rhombohedral La8AsTe4S3 in R-3m, no. 166 was studied in ML-r²SCAN+rVV10, where its bulk modulus B0 equals 69 GPa.